Estimates, from a fitted model

Columns: ML-estimated transverse sound speed [km/s]; ML-estimated total thermal conductivity [W/(m K)]; ML-estimated formation enthalpy [eV/atom]
tungsten carbide W2C3: 4.67 96 -0.15
lutetium vanadium sulfide LuVS4: 2.21 2.52 -1.37
hafnium gold phosphide HfAuP: 2.11 9.5 -0.84
Hf2Ti6Si2Sn3C3: 3.60 24.6 -0.78
Ce3SiC2: 2.56 2.34 -0.61
Zn2Ge5N8: 4.32 22.5 -0.31
Cu2Si2H2O7: 3.31 4.65 -1.95
lutetium thulium oxide Lu1.9Tm0.1O3: 2.87 7.4 -3.89